Compound & Symmetry & Case & Functional & Result \\
\hline
Cs$_2$SrHgBi$_2$ & Pmc2$_1$ & (010) facet & ML-r2SCAN & IP 1.85 eV \\
EuPdZn & Pnma & - & ML-r2SCAN & modulus of rigidity (G) 22.9 GPa \\